Machine-learning estimates, not calculations

ML-estimated r²SCAN+rVV10 run on CaAg(010) [Cmcm]/Na(110) [Im-3m] stack finished: work of separation = 0.64 J/m^2
ML-estimated r²SCAN+rVV10 run on Ti2Se(010) [Pnnm]/GeTe(11-20) [R3m] stack (remark: this method failed a lab check: work of separation) finished: work of separation = 2.09 J/m^2
ML-estimated r²SCAN+rVV10 run on Cmcm NiB(010) on Fm-3m BaSe(100) (remark: this method failed a lab check: work of separation) finished: work of separation = 0.81 J/m^2
ML-estimated r²SCAN+rVV10 run on Fe(110) [Im-3m]/Sr3SnO(110) [Pm-3m] stack finished: work of separation = 1.42 J/m^2
ML-estimated r²SCAN+rVV10 run on Cu15Si4(100) [I-43d]/TiSi(210) [Pnma] stack finished: work of separation = 2.73 J/m^2
ML-estimated r²SCAN+rVV10 run on AlB2(0001) [P6/mmm]/Li2CeP2(0001) [P-3m1] stack (remark: this method failed a lab check: work of separation) finished: work of separation = 0.57 J/m^2
ML-estimated r²SCAN+rVV10 run on PdCu3(100) [Pm-3m]/Ta(110) [Im-3m] stack finished: work of separation = 4.4 J/m^2
ML-estimated r²SCAN+rVV10 run on SrGa4(103) [I4/mmm]/PtSi(011) [Pnma] stack finished: work of separation = 1.94 J/m^2
ML-estimated r²SCAN+rVV10 run on SrHg(110) [Pm-3m]/BaZnO2(10-10) [P3_121] stack (remark: this method failed a lab check: work of separation) finished: work of separation = 1.57 J/m^2
ML-estimated r²SCAN+rVV10 run on Ta(100) [Im-3m]/TaN(100) [Fm-3m] stack finished: work of separation = 2.9 J/m^2
ML-estimated r²SCAN+rVV10 run on Mo2GaC(0001) [P6_3/mmc]/CdSe(10-10) [P6_3mc] stack (remark: this method failed a lab check: work of separation) finished: work of separation = 2.19 J/m^2
ML-estimated r²SCAN+rVV10 run on V2AlC(0001) [P6_3/mmc]/PtAl(100) [P2_13] stack finished: work of separation = 4.29 J/m^2
ML-estimated r²SCAN+rVV10 run on YIr2(111) [Fd-3m]/Ti2GaN(0001) [P6_3/mmc] stack finished: work of separation = 4.35 J/m^2
ML-estimated r²SCAN+rVV10 run on P63/mcm Sc5Ge3(0001) on R-3m RbTmO2(0001) (remark: this method failed a lab check: work of separation) finished: work of separation = 0.43 J/m^2
ML-estimated r²SCAN+rVV10 run on Ge2As2Te5(0001) [P-3m1]/ZnTe(111)A [F-43m] stack finished: work of separation = 0.33 J/m^2
ML-estimated r²SCAN+rVV10 run on ZrC(100) [Fm-3m]/Ba2BiSbO6(11-20) [R-3] stack (remark: this method failed a lab check: work of separation) finished: work of separation = 1.71 J/m^2
ML-estimated r²SCAN+rVV10 run on Pmmn CuTe(001) on Cmcm FeAl6(111) finished: work of separation = 0.47 J/m^2
ML-estimated r²SCAN+rVV10 run on Ni(100) [Fm-3m]/SrAl4O7(110) [C2/c] stack (remark: this method failed a lab check: work of separation) finished: work of separation = 1.55 J/m^2
ML-estimated r²SCAN+rVV10 run on CuRhO2(01-12) [R-3m]/InF3(10-14) [R-3c] stack finished: work of separation = 1.3 J/m^2
ML-estimated r²SCAN+rVV10 run on Fm-3m TiN(100) on Fm-3m RbH(100) (remark: this method failed a lab check: work of separation) finished: work of separation = 0.53 J/m^2
ML-estimated r²SCAN+rVV10 run on NbGa3(101) [I4/mmm]/K2Pt(111) [Fm-3m] stack (remark: this method failed a lab check: work of separation) finished: work of separation = 1.52 J/m^2
ML-estimated r²SCAN+rVV10 run on FePt(001) [P4/mmm]/YbSi2(11-20) [P6/mmm] stack finished: work of separation = 3.47 J/m^2
ML-estimated r²SCAN+rVV10 run on BeTe(110) [F-43m]/LaInO3(110) [Pnma] stack finished: work of separation = 0.89 J/m^2
ML-estimated r²SCAN+rVV10 run on Ta(110) on TiC(110) (rock salt structure) (remark: this method has passed no lab check, and failed one on pairs that react) finished: work of separation = 5.25 J/m^2